Estimates, from a fitted model

# ML-estimated energy gap [electron-volts]; ML-estimated melting point [kelvin]
LiCa3O4 | 6.35 2451
S2H4O3 | 5.57 268
CsSc7S11 | 1.87 1856
AgAl0.4Rh0.6O2 | 2.04 1586
GeCaS3 | 2.91 1137
H6MnO7P2 | 5.72 617
CrGeS3 [No. 148] | 1.38 1210
Zn0.29Cd0.71Se | 1.90 1449
Cl6HfRb2 | 5.25 1057
Bi1.8Yb0.2Te2S | 0.34 973
Bi0.97Sb1.03Se3 [No. 62] | 0.86 921
EuScCoS3 | 0.99 1564
Cs1.94Rb0.06ZrBr6 | 3.59 1070
YRuBiClO4 [No. 123] | 1.32 1394
Hg2.55Cd0.45SbAsS3 | 1.51 731
Cs3Hf2Sb5S18 | 2.06 992
CuSi2As0.3P2.7 | 1.24 1375
Li0.95Na0.05VCuO4 [No. 74] | 2.14 1206
Cs2Zn3Se4 | 3.19 1295
V4Na0.16Ag1.84O11 | 2.04 1040
Al0.04B0.96Sb | 1.42 1413
Sr2TiSe2S2 | 0.74 1439
SbS2 | 1.65 813
Ga0.4In0.6Ag1.75Sb5.75Se11 | 1.00 797
InCs(PS3)2 | 2.96 999
Na6ZnSi2 | 0.91 815
Cd0.16Ga0.94Te0.06As0.84 | 1.18 1247
CuGa0.7Cr0.3O2 | 2.73 1723
KInAl4S8 | 3.27 1285
SrAg(InS2)3 | 2.14 1309
CdSe0.08Te0.92 | 1.44 1305
Sr2Zn0.7Cu0.3TeO6 | 3.27 1678